the bismuth indium selenide BiIn2Se4 in I4/m was studied in ML-r2SCAN and r2SCAN+rVV10, where its static dielectric constant κ equals 17.3. Within ML-r2SCAN, GaTi2SbO8 in P2/c is found to have a static dielectric constant κ of 27.3. SrAg2O4 in C2/c was studied in ML-r2SCAN and HSE06, where its high-frequency relative permittivity equals 5.97. Within ML-r2SCAN with HSE06 band edges, the Sn(Ta) defect in strontium tantalum nitride Sr2TaN3 in C2/c (remark: further charges may be stable) is found to have a (+1/0) thermodynamic transition level above the valence band edge of 0.67 eV. Rb2WI4Cl2 in P41212 was studied in ML-r2SCAN+U+rVV10, where its formation energy from the elements equals -1.14 eV/atom. Within an ML model of a learned potential, a-SrO-SiO2-Ta2O5 (34.6 mol% SiO2 and 4.7 mol% Ta2O5, balance SrO) is found to have a mass density of 4.31 g/cm3. Within ML-HSE06+SOC, the interface of In0.8125Al0.1875As0.0625P0.9375 with In0.5Ga0.5As0.9375P0.0625 on a (110) Cd0.0625Mg0.9375Se substrate (remark: this method failed a lab check) is found to have a band offset VBM(In0.8125Al0.1875As0.0625P0.9375) − VBM(In0.5Ga0.5As0.9375P0.0625) of -0.46 eV. Within ML-r2SCAN+rVV10, K (110) in contact with CrB-type NbB (111) (remark: this method failed a lab check) is found to have a work of separation W_sep of 1.03 J m-2. RuAl (110) in contact with MnP-type IrSi (010) was studied in ML-r2SCAN+rVV10 (remark: this method failed a lab check), where its work of separation W_sep equals 4.19 J m-2. the barium tin platinum oxide Ba4Sn2PtO10 in R32 was studied in ML-r2SCAN, where its high-frequency relative permittivity equals 4.34. A (11-20)-oriented surface of barium indium protactinium oxide Ba2InPaO6 in R-3 was studied in ML-BEEF-vdW, on RPBE's structures, where its adsorption energy ΔE_H calculated with the BEEF-vdW functional equals -0.46 eV. Within ML-r2SCAN+rVV10, the (112) surface of CuSiSb2P2 in I4/mmm is found to have a surface formation energy of 0.53 J m-2. Within ML-r2SCAN, Sr3Si6Ni10IrRh in Pnma is found to have a formation energy from the elements of -0.56 eV/atom. Within ML-r2SCAN, Zr2N3S in P4mm is found to have a bulk elastic modulus of 170 GPa. Within ML-r2SCAN+rVV10 with HSE06 band edges, I4/mmm SnF4(001) on P63mc BeO(11-20) is found to have a band offset VBM(SnF4) − VBM(BeO) of -3.67 eV. Within ML-r2SCAN, the v(Ti)^{0} defect in Lu8Ti12Rh10S2N3 in Fd-3m (Ti-rich regime) is found to have an E_form of 1.86 eV.